Machine-learning estimates, not calculations

When Pb(001) on Nb2C(01−11) (anti-CdI2 structure) is calculated with ML-estimated r²SCAN+rVV10 (remark: this method has passed no lab check, and failed one on pairs that react), the interface separation energy is 1.8 J m-2.